Surrogate-model predictions

1. AlAs (F-43m), C_int carrying total charge -1, zinc-blende: ML-r2SCAN energy barrier for diffusion (excluding formation) 0.97 eV
2. LaAlO3 (R-3c), W(i), q = +1, rhombohedral: ML-r2SCAN migration enthalpy 1.94 eV
3. TiO2 (I41/amd), Ge_i in the 0 charge state, anatase: surrogate HSE06 migration barrier 1.05 eV
4. BN (P63/mmc), interstitial Ru diffusion, hexagonal, charge 0: estimated HSE06 migration energy 0.42 eV